junction between NaSb<sub>0.75</sub>Ta<sub>0.25</sub>O<sub>3</sub> and PbTi<sub>0.75</sub>Hf<sub>0.25</sub>O<sub>3</sub> on a (001) SrSnO<sub>3</sub> substrate by an ML model of a dielectric-dependent hybrid + spin-orbit coupling (remark: this method failed a lab check) → hole barrier from the first layer into the second -1.46 eV